{"compound": "Na4Sr3Al2Ge3F28", "space_group": "No. 6", "method": "ML-r2SCAN+U", "G [GPa]": 23}